Within ML-r2SCAN, the (3 1 0) surface of cubic Pu3KRb4O12 (Im-3m, cubic) (from the bulk band edges) is found to have an ionization potential of 4.23 eV. triclinic C13H14N2O (P-1, triclinic) was studied in ML-r2SCAN, where its electronic permittivity by r2SCAN equals 2.93. triclinic C17H16O3S (P-1, triclinic) (calculated at 300 K) was studied in ML-r2SCAN+rVV10, where its isotopically pure lattice thermal conductivity equals 1.51 W/(m K). Within ML-HSE06 on a learned potential's paths, scandium diffusion via vacancies in monoclinic Ga2RhSc (P21/c, monoclinic) (path: the easiest) is found to have a migration barrier of 1.84 eV. Within ML-RPBE, the (001) surface of Ba5PdP (P21/m) is found to have an adsorption energy of CO by RPBE of -0.84 eV. Within ML-r2SCAN, the (1 0 0) surface of monoclinic TaBiCaHgO6 (P21, monoclinic) is found to have an ionization potential of 6.23 eV. a film of CuPd (110) on TaC (110) was studied in ML-r2SCAN+rVV10 (remark: this method failed a lab check), where its work of separation equals 3.98 J/m². orthorhombic ZrBiKS4 (Imma, orthorhombic) was studied in ML-HSE06, where its predicted band gap equals 2.17 eV.